{"compound": "triclinic MgAl2TeSe3", "space_group": "P1, no. 1", "method": "ML-r2SCAN+rVV10", "hole eff. mass [m_0]": 1.37}
{"compound": "cubic Li2CuAs", "space_group": "F-43m, no. 216", "method": "ML-r2SCAN+rVV10", "hole eff. mass [m_0]": 0.252}
{"compound": "tetragonal P4Se4O17", "space_group": "I4122, no. 98", "method": "ML-r2SCAN+rVV10", "hole eff. mass [m_0]": 3.5}
{"compound": "trigonal CaMg2AsP", "space_group": "P3m1, no. 156", "method": "ML-HSE06 with spin-orbit coupling where it matters, averaged at 300 K, over all directions", "HSE06 mean hole effective mass mh* [m_0]": 0.58}
{"compound": "tetragonal SrMg2Sn2O7", "space_group": "I4/mmm, no. 139", "method": "ML-r2SCAN meta-GGA", "hole eff. mass [m_0]": 1.91}
{"compound": "monoclinic ZnSnF4", "space_group": "C2, no. 5", "method": "ML-r2SCAN+U", "hole eff. mass [m_0]": 2.16}
{"compound": "monoclinic KUF5", "space_group": "P21/c, no. 14", "method": "ML-r2SCAN+U", "hole eff. mass [m_0]": 32}
{"compound": "Fe2Ge2TeMoO9", "space_group": "P31m", "method": "ML-r2SCAN meta-GGA", "hole eff. mass [m_0]": 3.9}
{"compound": "orthorhombic BiCuPdTe3", "space_group": "P212121, no. 19", "method": "ML-r2SCAN+rVV10", "hole eff. mass [m_0]": 0.70}
{"compound": "triclinic Li3Mg2Sc3ZnN6", "space_group": "P-1, no. 2", "method": "ML-r2SCAN meta-GGA", "hole eff. mass [m_0]": 0.90}
{"compound": "monoclinic PS2", "space_group": "P21, no. 4", "method": "ML-r2SCAN+rVV10", "hole eff. mass [m_0]": 1.38}
{"compound": "Na9In7Sb8As2", "space_group": "Pm", "method": "ML-r2SCAN meta-GGA", "hole eff. mass [m_0]": 0.40}
{"compound": "triclinic C16H20CoW6N6S22", "space_group": "P-1, no. 2", "method": "ML-r2SCAN+rVV10", "hole eff. mass [m_0]": 9.5}
{"compound": "AcInO3", "space_group": "P21/m", "method": "ML-r2SCAN meta-GGA", "hole eff. mass [m_0]": 2.54}
{"compound": "CsCd2F5", "space_group": "I41/amd", "method": "ML-r2SCAN meta-GGA", "hole eff. mass [m_0]": 3.4}
{"compound": "inverse perovskite barium lithium hydride", "method": "ML-r2SCAN meta-GGA", "hole eff. mass [m_0]": 0.49}